Machine-learning estimates, not calculations

We ran ML-HSE06 on one C atom in place of a host N atom paired with a single N interstitial at nearest-neighbour distance in wurtzite GaN (P63mc) and found that its pair binding energy at total charge +4 is 3.56 eV.

When Ti occupying one Hf site in the first coordination shell of interstitial Cr in polar orthorhombic HfO2 is calculated with estimated HSE06, the energy released by the reaction Ti_Hf(0) + Cr_i(+2) → Ti_Hf–Cr_i(+2) is 0.62 eV.

When Ga on Si's site next to Pt on C's site in 3C-SiC (F-43m) is calculated with estimated HSE06, the binding energy (attraction positive) for Ga_Si(-1) + Pt_C(+1) → Ga_Si–Pt_C(0) is 1.18 eV.

We ran ML-estimated HSE06 on the 1NN complex of the In-on-Al substitution with the N_i defect in sapphire (Al2O3) (remark: shallow levels aren't counted) and found that its -1/-3 charge-state transition energy above the VBM is 7.96 eV.

When the P-on-O substitution adjacent to Mg on the Si sublattice in α-quartz SiO2 is calculated with surrogate HSE06, the binding energy for E_F pinned at the conduction band's bottom is -1.34 eV.

When Mo on Zr's site next to Si on Zr's site in monoclinic ZrO2 is calculated with ML-HSE06, the stabilization energy of the pair in Mo_Zr(-1) + Si_Zr(0) → Mo_Zr–Si_Zr(-1) is 0.11 eV.

When a complex of Al in place of one In atom and Y substituting for In in zinc-blende InP is calculated with ML-predicted HSE06, the complex binding energy with E_F at the valence band's top is 0 eV.